Machine-learning estimates, not calculations

| Crystal | Theory | Remark | Interface separation energy [J/m^2] |
|---|---|---|---|
| aluminum arsenide (111)A [F$\bar{4}$3m]/thallium bismuth telluride (0001) [R$\bar{3}$m] stack | surrogate r²SCAN+rVV10 | - | 0.42 |
| Pnma PtSi(101) on R3m InSe(0001) | surrogate r²SCAN+rVV10 | this method failed a lab check: work of separation | 0.49 |